formula & symmetry & method & ΔHf [eV/atom] \\
\hline
Ca2Au8Ga & C2/m & ML-r²SCAN & -0.46 \\
Li2GeN2 & P2_1/c, #14 & ML-r2SCANh & -0.55 \\
Re3Ta16LiC16 & F-43m, #216 & ML-r²SCAN & -0.52 \\
Pb2Ta7C6 & P-3m1, #164 & ML-rev-vdW-DF2 & -0.51 \\
Ni47RhSe16 & Cm, #8 & ML-r²SCAN & -0.09 \\
Sc3Y4 & Im-3m, #229 & ML-r²SCAN & 0.12 \\
Bi2Ag4Sr & R-3m, #166 & ML-r²SCAN & -0.24 \\
W3Mo7TaN5 & P3m1, #156 & ML-r²SCAN & -0.49 \\
Ba3Sr4In4 & Immm & ML-r²SCAN & -0.42 \\
SrBaGeN & Pnma, #62 & ML-r²SCAN & -0.66 \\
In2MnAgSe4 & Fmm2, #42 & ML-PBEsol & -0.30 \\
TbMo5ReSe2S6 & P21/c & ML-r2SCANh & -1.02 \\
Nb7C2 & P6_3/mmc, #194 & ML-r²SCAN & -0.29 \\
In2Sc3Ba8Se13 & Cmcm, #63 & ML-r2SCAN+rVV10 & -2.03 \\
trisodium niobate & Fdd2, #43 & ML-r²SCAN & -2.40 \\
Ta3NaK2N6 & P6_3, #173 & ML-rev-vdW-DF2 & -0.95 \\